Rb2Cd3SnAs4 [Cm] was studied in ML-r2SCAN+rVV10, where its predicted energy band gap equals 0.00 eV. a La3In/Si(111) Schottky contact was studied in ML-r2SCAN with HSE06 band edges (remark: this method failed a lab check), where its electron Schottky barrier equals 0.29 eV. C11H7Cl2NP [C2, no. 5] was studied in ML-r2SCAN+rVV10, where its mh* equals 7.2 m₀. Within ML-r2SCAN with HSE06 band edges, an O vacancy defect in CuBiO2 [R-3m, no. 166] (at the defect's most favorable μ limit) (remark: further charges may be stable) is found to have a ΔHf (EF = E_VBM + Eg/2) of 1.80 eV. Within ML-hybrid DFT (HSE06), K2NdBr5 [Pnma, no. 62] (remark: 4f levels left out) is found to have a predicted energy band gap of 5.06 eV. Within ML-r2SCAN+rVV10, ZrHSBr [R3m, no. 160] is found to have a conduction-band effective mass of 1.11 m₀. Within ML-DFT (r2SCAN), an amorphous SiO2–HfO2 dielectric stack incorporating a layer of Be–Lu–O with cation fractions of 75% Be and 25% Lu (remark: a learned potential made the glass; this method failed a lab check; the HfO2 is largely crystalline) is found to have a ΔVt of -0.034 V. BeSc2S4 [Fd-3m, no. 227] was studied in ML-DFT (r2SCAN), where its modulus of rigidity equals 46.3 GPa.